Machine-learning estimates, not calculations

Q: What does ML-estimated HSE06 hybrid DFT give for the Ru$_\text{C}$-Cl$_\text{C}$ associate in 4H-SiC in P6$_{3}$mc, no. 186?
A: The E$_{b}$ (isolated defects minus complex) for Cl$_\text{C}^{+}$ + Ru$_\text{C}^{0}$ ⇌ (Cl$_\text{C}$-Ru$_\text{C}$)$^{+}$ is 1.05 eV.

Q: What does ML-estimated HSE06 hybrid DFT give for interstitial F next to interstitial Ni in monoclinic ZrO2 in P21/c (remark: shallow levels aren't counted)?
A: The (2-/-) thermodynamic transition level above the valence band edge is 5.2 eV.

Q: What does estimated HSE06 hybrid DFT give for the Co$_\text{i}$-V$_\text{O}$ associate in monoclinic InGaZnO$_{4}$ in P2/m, no. 10 (an ordered alloy) (remark: shallow levels aren't counted)?
A: The (+/2+) thermodynamic transition level above the valence band edge is 2.18 eV.

Q: What does ML-estimated HSE06 hybrid DFT give for the Ni$_\text{i}$-Li$_\text{i}$ associate in zinc-blende CdTe in F$\bar{4}$3m, no. 216 (remark: shallow levels aren't counted)?
A: The (+/2+) thermodynamic transition level above the valence band edge is 0.19 eV.

Q: What does ML-estimated HSE06 hybrid DFT give for the S$_\text{O}$-P$_\text{Si}$ associate in α-quartz SiO$_{2}$ (remark: shallow levels aren't counted)?
A: The (-/+) thermodynamic transition level above the valence band edge is 5.55 eV.

Q: What does estimated HSE06 hybrid DFT give for the H$_\text{i}$-Se$_\text{O}$ associate in cubic Sc$_{2}$O$_{3}$ in Ia$\bar{3}$, no. 206 (remark: shallow levels aren't counted)?
A: The (-/+) thermodynamic transition level above the valence band edge is 3.84 eV.

Q: What does ML-estimated r2SCAN meta-GGA give for Zr migration by the interstitial mechanism in WS2 in P63/mmc (bulk 2H, charge +2)?
A: The migration barrier is 1.57 eV.

Task: estimate the surrogate HSE06 hybrid DFT result for Lu on Si's site next to Sb on Si's site in zinc-blende SiGe in F-43m (an ordered alloy).
Answer: E$_{b}$ (isolated defects minus complex) for neutral defects 1.12 eV